{"compound": "TiMoN", "space_group": "P4/nmm, no. 129", "system": "point defect V_N⁰, N-rich chemical potentials", "method": "ML-r²SCAN", "formation enthalpy [eV]": 3.3}
{"compound": "PdVS2", "space_group": "R-3m", "system": "neutral S vacancy, S-rich", "method": "ML-r2SCAN+rVV10", "formation enthalpy [eV]": 2.9}
{"compound": "MgNbGe", "space_group": "I4/mmm, no. 139", "system": "point defect V_Nb⁰, Nb-rich chemical potentials", "method": "ML-r²SCAN", "formation enthalpy [eV]": 2.4}
{"compound": "GaTa3N6", "space_group": "I41/amd", "system": "neutral N vacancy, N-rich", "method": "ML-r²SCAN", "formation enthalpy [eV]": 1.3}
{"compound": "NbFeGe", "space_group": "P-62m, no. 189", "system": "point defect V_Ge⁰, Ge-rich chemical potentials", "method": "ML-r²SCAN", "formation enthalpy [eV]": 2.4}
{"compound": "BaSi2TeO8", "space_group": "C2/m, no. 12", "system": "point defect V_O⁰, O-rich chemical potentials", "method": "ML-r²SCAN", "formation enthalpy [eV]": 2.5}
{"compound": "K2Cr2TiS6", "space_group": "C2/m, no. 12", "system": "point defect V_S⁰, S-rich chemical potentials", "method": "ML-r2SCAN+rVV10", "formation enthalpy [eV]": 3.1}
{"compound": "Ta3P2", "space_group": "C2/m, no. 12", "system": "point defect V_P⁰, P-rich chemical potentials", "method": "ML-r²SCAN", "formation enthalpy [eV]": 3.2}